Neural-network predictions for materials that may not exist

Task: estimate the ML-r²SCAN result for IrNi3 (space group Pmmn, #59) (remark: without LO-TO splitting).
Answer: highest zone-center phonon 266 cm⁻¹

Task: estimate the ML-r²SCAN+rVV10 result for Cs2ThSe6 (space group P42/nmc) (remark: without LO-TO splitting).
Answer: highest zone-center phonon 287 cm⁻¹

Q: What does ML-r²SCAN give for LiSb3S5 (space group C2/m) (remark: without LO-TO splitting)?
A: The highest zone-center phonon is 375 cm⁻¹.

Task: estimate the ML-r²SCAN+rVV10 result for BrCaSeTl (space group R3m, #160) (remark: without LO-TO splitting).
Answer: highest zone-center phonon 199 cm⁻¹

Task: estimate the ML-r²SCAN result for K2O7RaTa2 (space group I4/mmm, #139) (remark: without LO-TO splitting).
Answer: highest zone-center phonon 752 cm⁻¹

Q: What does ML-r²SCAN give for BaGa2O8Si2 (space group C2/c, #15) (remark: without LO-TO splitting)?
A: The highest zone-center phonon is 1091 cm⁻¹.

Task: estimate the ML-r²SCAN+rVV10 result for Al2As6Ca5Zn2 (space group Cmc21, #36) (remark: without LO-TO splitting).
Answer: highest zone-center phonon 355 cm⁻¹

Q: What does ML-r²SCAN give for IrPTe (space group P213) (remark: without LO-TO splitting)?
A: The highest zone-center phonon is 383 cm⁻¹.

Task: estimate the ML-r²SCAN+rVV10 result for BGeLiS4 (space group I-4, #82) (remark: without LO-TO splitting).
Answer: highest zone-center phonon 619 cm⁻¹

Task: estimate the ML-r²SCAN result for Os9P10PtScSi12 (space group Cmc21, #36) (remark: without LO-TO splitting).
Answer: highest zone-center phonon 533 cm⁻¹

Q: What does ML-r²SCAN give for Na2Cd(SO4)2 (sodium cadmium sulfate) (space group C2/c, #15) (remark: without LO-TO splitting)?
A: The highest zone-center phonon is 1211 cm⁻¹.

Task: estimate the ML-r²SCANh result for Cu3K2Mn4O12Tl3 (space group C2/m, #12) (remark: without LO-TO splitting).
Answer: highest zone-center phonon 712 cm⁻¹

Q: What does ML-r²SCAN+rVV10 give for Al2CsCuS4 (space group Cm, #8) (remark: without LO-TO splitting)?
A: The highest zone-center phonon is 505 cm⁻¹.

Task: estimate the ML-r²SCAN result for GaLi3Se3 (space group C2/c, #15) (remark: without LO-TO splitting).
Answer: highest zone-center phonon 381 cm⁻¹

Q: What does ML-r²SCAN give for O6SnTeZn (space group P-31c, #163) (remark: without LO-TO splitting)?
A: The highest zone-center phonon is 719 cm⁻¹.

Q: What does ML-r²SCAN give for Pt4SO7 (space group Fm-3m) (remark: without LO-TO splitting)?
A: The highest zone-center phonon is 743 cm⁻¹.

Q: What does ML-r²SCAN+rVV10 give for ordered In0.75Ga0.25P (space group P-43m, #215) (remark: without LO-TO splitting)?
A: The highest zone-center phonon is 347 cm⁻¹.

Task: estimate the ML-r²SCAN result for (H3O)NO3 (space group Pna21) (remark: without LO-TO splitting).
Answer: highest zone-center phonon 3592 cm⁻¹

Task: estimate the ML-r²SCAN+rVV10 result for Ba3OP2 (space group Pbam, #55) (remark: without LO-TO splitting).
Answer: highest zone-center phonon 466 cm⁻¹

Q: What does ML-r²SCAN+U give for Ba3FeO9Ta2 (space group C2/m, #12) (remark: without LO-TO splitting)?
A: The highest zone-center phonon is 813 cm⁻¹.

Q: What does ML-r²SCAN+rVV10 give for AgIrK4Sn9 (space group Fmm2, #42) (remark: without LO-TO splitting)?
A: The highest zone-center phonon is 205 cm⁻¹.

Task: estimate the ML-r²SCAN+U result for CoSc2O4 (space group Fd-3m) (remark: without LO-TO splitting).
Answer: highest zone-center phonon 641 cm⁻¹

Q: What does ML-r²SCAN give for GdNbO4 (gadolinium orthoniobate) (space group I41/a, #88) (remark: without LO-TO splitting)?
A: The highest zone-center phonon is 804 cm⁻¹.

Task: estimate the ML-r²SCAN result for HfLa2NiO6 (space group P21/c, #14) (remark: without LO-TO splitting).
Answer: highest zone-center phonon 688 cm⁻¹